Machine-learning estimates, not calculations

Q: What does ML-predicted DFT-HSE06 give for a S vacancy neighboring a substitutional Se impurity at the S site (VS–SeS) in 2H-tungsten disulfide (space group P63/mmc, no. 194) (remark: shallow levels aren't counted)?
A: The (-/0) CTL above the VBM is 1.05 eV.

Task: estimate the estimated DFT-HSE06 result for a Na interstitial defect neighboring a substitutional Te impurity at the As site (Na_i–Te_As) in gallium arsenide.
Answer: complex binding energy for Te_As^{+} + Na_i^{+} + 2 e⁻ → (Te_As–Na_i)^{0} (energy cost of separating the pair) -0.14 eV

Q: What does surrogate DFT-HSE06 give for a Ni interstitial defect neighboring a substitutional Nb impurity at the Zr site (Ni_i–Nb_Zr) in m-zirconia?
A: The complex binding energy for Nb_Zr^{+} + Ni_i^{0} → (Nb_Zr–Ni_i)^{+} (energy cost of separating the pair) is 0.32 eV.

Q: What does estimated DFT-HSE06 give for a substitutional Li impurity at the Zr site neighboring a substitutional C impurity at the Hf site (LiZr–CHf) in monoclinic HZO (space group Pc, no. 7) (ordered alloy structure)?
A: The complex binding energy for neutral defects (energy cost of separating the pair) is 1.47 eV.

Q: What does ML-predicted DFT-r2SCAN give for vanadium interstitial migration in ordered crystalline IGZO (triply positive)?
A: The migration barrier is 1.16 eV.

Task: estimate the ML-predicted DFT-r2SCAN result for F migration by the vacancy mechanism in TiO2 (space group P42/mnm) (rutile, on O's site, paired with a vacancy of O, charge +3).
Answer: migration barrier 1.1 eV

Task: estimate the ML-predicted DFT-HSE06 result for a substitutional Si impurity at the Sn site neighboring a substitutional Li impurity at the Sn site (SiSn–LiSn) in rutile tin dioxide.
Answer: complex binding energy for Li_Sn^{0} + Si_Sn^{0} → (Li_Sn–Si_Sn)^{0} (energy cost of separating the pair) 1.11 eV

Task: estimate the surrogate DFT-HSE06 result for a Te vacancy neighboring a substitutional Mg impurity at the Zn site (VTe–MgZn) in zinc telluride.
Answer: complex binding energy for neutral defects (energy cost of separating the pair) 0.35 eV

Q: What does ML-estimated DFT-HSE06 give for vacancy-assisted diffusion of substitutional N on C sites in 3C-silicon carbide (net charge 0)?
A: The migration barrier is 3.87 eV.

Q: What does estimated DFT-HSE06 give for substitutional S neighboring substitutional Mn (SGe–MnGe) in germanium?
A: The complex binding energy for Mn_Ge^{0} + S_Ge^{+} → (Mn_Ge–S_Ge)^{+} (energy cost of separating the pair) is 1.28 eV.

Task: estimate the surrogate DFT-HSE06 result for a substitutional Ti impurity at the Mg site neighboring a substitutional Ge impurity at the Mg site (TiMg–GeMg) in magnesium oxide (remark: shallow levels aren't counted).
Answer: (-/0) CTL above the VBM 5.82 eV

Task: estimate the ML-estimated DFT-HSE06 result for a substitutional Ta impurity at the Hf site neighboring a substitutional Ge impurity at the Hf site (TaHf–GeHf) in hafnon (hafnium silicate) (remark: shallow levels aren't counted).
Answer: (2-/-) CTL above the VBM 5.46 eV

Task: estimate the ML-estimated DFT-HSE06 result for I interstitial migration in tetragonal tin monoxide (triply positive).
Answer: migration barrier 1.04 eV

Q: What does ML-DFT-HSE06 give for a substitutional Y impurity at the Ga site neighboring a substitutional Li impurity at the Ga site (YGa–LiGa) in gallium nitride?
A: The complex binding energy for Li_Ga^{+} + Y_Ga^{0} → (Li_Ga–Y_Ga)^{+} (energy cost of separating the pair) is 0.41 eV.

Q: What does ML-predicted DFT-HSE06 give for Li on Al's site next to interstitial H in alpha-Al2O3 (space group R-3c)?
A: The complex binding energy for Li_Al^{-} + H_i^{+} → (Li_Al–H_i)^{0} (energy cost of separating the pair) is 1.39 eV.

Task: estimate the surrogate DFT-HSE06 result for a H interstitial defect neighboring a substitutional Na impurity at the Si site (H_i–Na_Si) in β-silicon nitride.
Answer: complex binding energy for Na_Si^{3-} + H_i^{-} → (Na_Si–H_i)^{4-} (energy cost of separating the pair) -0.98 eV